Calculated results with some random noise added

* polar orthorhombic HfO2, diffusing Ti interstitials, q = +2, unpaired electrons: 2: approximate r2SCAN (remark: r2SCAN's barrier changed by +0.40 eV from the smaller supercell to the larger, so it may not be converged in the cell's size; If the spin changes on the way, to 0 unpaired electrons, the barrier in r2SCAN could be as low as 2.57 eV) migration barrier (along [0 0 1]) 2.46 eV
* quartz-type GeO2, Ru in interstitial configuration in the +1 charge state, unpaired electrons: 3: approximate r2SCAN energy barrier for diffusion (excluding formation) (along [0 0 1]) 0.42 eV
* Ga2O3 (space group C2/m), interstitially diffusing Cu carrying total charge +1, β-phase: approximate HSE06 migration barrier (along [0 1 0]) 0.41 eV